According to ML-r2SCAN, the (130) face of HfNiV in #63 has a surface energy of 2.33 J/m2. At the ML-r2SCAN+rVV10 level, the (101) face of InSTeTl in #9 shows an ionization potential of 5.34 eV. According to ML-r2SCAN+rVV10, Ba2S6SiSn in #10 has an electron effective mass of 0.56 m_e. According to ML-r2SCAN, Au8InLa2 in #71 has a plasma frequency of 4.11 eV.